Machine-learning estimates, not calculations

## Fm-3m TiC(100) on P63/mmc Ti2InN(0001)
surrogate r2SCAN+rVV10 results
work per unit area to separate the interface into two free surfaces: 4.17 J/m²

## bcc K(110) covered by B2 TbMg(110)
surrogate r2SCAN+rVV10 results
work per unit area to separate the interface into two free surfaces: 0.57 J/m²

## cubic CsPbCl3(100) covered by stannite Cu2CdGeTe4(001)
surrogate r2SCAN+rVV10 results
work per unit area to separate the interface into two free surfaces: 0.34 J/m²

## monoclinic Ni3Sn4(001) covered by cubic YPt3(110)
surrogate r2SCAN+rVV10 results
work per unit area to separate the interface into two free surfaces: 3.38 J/m²

## hexagonal Co(0001) covered by tetragonal Hf3Ge2(111)
surrogate r2SCAN+rVV10 results
work per unit area to separate the interface into two free surfaces: 3.59 J/m²

## cubic YSe(100) covered by tetragonal Sn(100)
surrogate r2SCAN+rVV10 results
work per unit area to separate the interface into two free surfaces: 1.33 J/m²

## hexagonal Nb2AlC(0001) covered by hexagonal Y5Ge3(0001)
surrogate r2SCAN+rVV10 results
work per unit area to separate the interface into two free surfaces: 3.56 J/m²

## rhombohedral RbHoO2(10-11) covered by rhombohedral Ni3S2(01-12)
surrogate r2SCAN+rVV10 results
remark: this method failed a lab check: work of separation
work per unit area to separate the interface into two free surfaces: 1.22 J/m²

## hexagonal TaSi2(0001) covered by hexagonal Sr(0001)
surrogate r2SCAN+rVV10 results
work per unit area to separate the interface into two free surfaces: 2.02 J/m²

## rhombohedral Al4C3(0001) covered by cubic InP(110)
surrogate r2SCAN+rVV10 results
work per unit area to separate the interface into two free surfaces: 0.52 J/m²

## hexagonal Ti3Se4(11-20) covered by orthorhombic IrSi(011)
surrogate r2SCAN+rVV10 results
work per unit area to separate the interface into two free surfaces: 1.01 J/m²

## R-3m MoB2(10-14) on P-3m1 CaZn2P2(10-11)
surrogate r2SCAN+rVV10 results
remark: this method failed a lab check: work of separation
work per unit area to separate the interface into two free surfaces: 1.49 J/m²

## tetragonal Rb2HgO2(001) covered by cubic VH2(110)
surrogate r2SCAN+rVV10 results
remark: this method failed a lab check: work of separation
work per unit area to separate the interface into two free surfaces: 0.26 J/m²

## Fd-3m SrPd2(100) on Fm-3m Yb(110)
surrogate r2SCAN+rVV10 results
work per unit area to separate the interface into two free surfaces: 2.48 J/m²

## tetragonal Hf2Ge(112) covered by hexagonal TaSi2(0001)
surrogate r2SCAN+rVV10 results
work per unit area to separate the interface into two free surfaces: 3.64 J/m²

## orthorhombic Sr2Sn(100) covered by α-Al(111)
surrogate r2SCAN+rVV10 results
remark: this method failed a lab check: work of separation
work per unit area to separate the interface into two free surfaces: 1.09 J/m²